Estimated by a model fitted to DFT

crystal & functional & remark & work of separation [J/m²] \\
\hline
Ti₂AlC(0001) [P6₃/mmc]/LaCu₂(0001) [P6/mmm] & ML-r2SCAN+rVV10 & - & 3.76 \\
V₃B₄(001) [Immm]/indium arsenide (110) [F4̄3m] & ML-r2SCAN+rVV10 & this method failed a lab check: work of separation & 2.64 \\
cadmium(0001)/SrO-ended strontium titanate (001) interface & ML-r2SCAN+rVV10 & this method failed a lab check: a work of adhesion's change between two substrates & 0.59 \\
tantalum(110) [Im3̄m]/lead titanate (100) [Pm3̄m] & ML-r2SCAN+rVV10 & this method failed a lab check: work of separation & 3.25 \\
LaMg₃(110) [Fm3̄m]/La₂TiO₅(001) [Pnma] & ML-r2SCAN+rVV10 & this method failed a lab check: work of separation & 1.41 \\
triiron silicide (110) [Fm3̄m]/magnesium germanium nitride (010) [Pna2₁] & ML-r2SCAN+rVV10 & this method failed a lab check: work of separation & 2.4 \\
Fd-3m Fe3O4(100) on I4/mmm Mn3Ga(001) & ML-r2SCAN+rVV10 & - & 2.59 \\
niobium phosphide (103) [I4₁md]/zirconium dodecaboride (110) [Fm3̄m] & ML-r2SCAN+rVV10 & - & 2.7 \\
titanium silicon carbide (0001) [P6₃/mmc]/palladium(111) [Fm3̄m] & ML-r2SCAN+rVV10 & - & 5.64 \\
zinc indium selenide (001) [I4̄]/gallium arsenide (100) [F4̄3m] & ML-r2SCAN+rVV10 & - & 2.05 \\
zirconium monotelluride (101̄0) [P6̄m2]/Hf₅Al₃N(101̄0) [P6₃/mcm] & ML-r2SCAN+rVV10 & - & 1.28 \\
calcium selenide (100) [Fm3̄m]/germanium difluoride (100) [P2₁2₁2₁] & ML-r2SCAN+rVV10 & - & 0.55 \\
ruthenium dioxide (100) [P4₂/mnm]/FeNi(101) [P4/mmm] & ML-r2SCAN+rVV10 & - & 3.73 \\
zirconium dodecaboride (111) [Fm3̄m]/niobium diantimonide (001) [C2/m] & ML-r2SCAN+rVV10 & - & 4.12 \\
Nb₂AlC(0001) [P6₃/mmc]/Ga₄GeO₈(201̄) [C2/m] & ML-r2SCAN+rVV10 & this method failed a lab check: work of separation & 3.85 \\
mercury polonide (100) [Fm3̄m]/zirconium carbide (100) [Fm3̄m] & ML-r2SCAN+rVV10 & - & 1.19 \\
platinum(111)/calcium oxide (001) interface & ML-r2SCAN+rVV10 & this method failed a lab check: a work of adhesion's change between two substrates & 1.18 \\
Fm-3m ZrN(100) on P41212 SiO2(001) & ML-r2SCAN+rVV10 & this method failed a lab check: work of separation & 1.97 \\
Cu₂CdSiTe₄(001) [I4̄2m]/HfPdSn(100) [F4̄3m] & ML-r2SCAN+rVV10 & - & 1.7 \\
PrPt₂(100) [Fd3̄m]/InGaP₂(112) [P4̄m2] [zincblende (110)] & ML-r2SCAN+rVV10 & this method failed a lab check: work of separation & 2.21 \\
SrNb₄O₆(001) [P4/mmm]/lead sulfide (110) [Fm3̄m] & ML-r2SCAN+rVV10 & this method failed a lab check: work of separation & 0.93 \\
ScAuSn(110) [F4̄3m]/CdZnTe₂(100) [P4̄m2] [zincblende (110)] & ML-r2SCAN+rVV10 & - & 1.53 \\
P63/mmc MoTe2(0001) on P21/m TiS3(10-1) & ML-r2SCAN+rVV10 & - & 0.33 \\
cobalt distannide (100) [I4/mcm]/ruthenium diarsenide (001) [Pnnm] & ML-r2SCAN+rVV10 & this method failed a lab check: work of separation & 1.99 \\
Cu₂MgSiSe₄(010) [Pmn2₁]/Cu₂HgSiSe₄(010) [Pmn2₁] & ML-r2SCAN+rVV10 & - & 0.6 \\
Fm-3m Ni(110) on C2/c BiVO4(11-1) & ML-r2SCAN+rVV10 & this method failed a lab check: work of separation & 1.39 \\
boron nitride (0001) [P6₃/mmc]/dysprosium chloride (010) [Cmcm] & ML-r2SCAN+rVV10 & - & 0.24 \\
sodium selenide (111) [Fm3̄m]/cadmium sulfide (100) [F4̄3m] & ML-r2SCAN+rVV10 & - & 0.75 \\
platinum manganese (001) [P4/mmm]/yttrium fluorosulfide (0001) [P6₃/mmc] & ML-r2SCAN+rVV10 & this method failed a lab check: work of separation & 0.79 \\
boron nitride (110) [F4̄3m]/copper zinc germanium sulfide (110) [I4̄2m] & ML-r2SCAN+rVV10 & - & 0.68 \\
Cu₃Au(111)/nickel disilicide (111) interface & ML-r2SCAN+rVV10 & this method has passed no lab check, and failed one on pairs that react & 2.59 \\
molybdenum monoboride (001) [I4₁/amd]/gallium nitride (101̄0) [P6₃mc] & ML-r2SCAN+rVV10 & this method failed a lab check: work of separation & 2.18 \\